Surrogate-model predictions

beta-Si3N4, beryllium-oxygen pair (Be_i–O_i)
functional: surrogate HSE
remark: shallow levels aren't counted
(0/2-) transition level below the conduction band: 0.92 eV

c-In2O3, lanthanum-molybdenum pair (LaIn–MoIn)
functional: estimated HSE
remark: shallow levels aren't counted
(3+/2+) triple donor level below the conduction band: 0.96 eV

diamond cubic Si (Fd-3m), interstitial Cl next to interstitial Na
functional: ML-HSE
remark: shallow levels aren't counted
(2+/+) double donor level below the conduction band: 0.44 eV